Rough figures, taken from calculations and perturbed at random.

For cubic perovskite RbCaF3 (100)/trigonal PtS2 (0001), the approximate r2SCAN+rVV10 with HSE06 band edges valence offset (film less substrate) is -2.28 eV.
Approximate HSE06 | Al on Ti's site next to Y on Ti's site in anatase TiO2 (I41/amd) | binding energy (positive if they attract) (between neutral defects) | 0.93 eV
The approximate r2SCAN+rVV10 with HSE06 band edges value of the valence offset (film less substrate) for low-BaSi2O5 (100)/tetragonal La2Pd2O5 (111) is -2.7 eV.
The table lists the approximate HSE06 binding energy (positive if they attract) (between neutral defects) for a tin–carbon defect pair (Sn_{Si}–C_{i}) in diamond cubic silicon (Fd-3m, #227) as about 0.2 eV.
At the approximate r2SCAN level, the free energy of segregation to grain boundaries for Pt in Ru at 900 K is -0.56 eV.
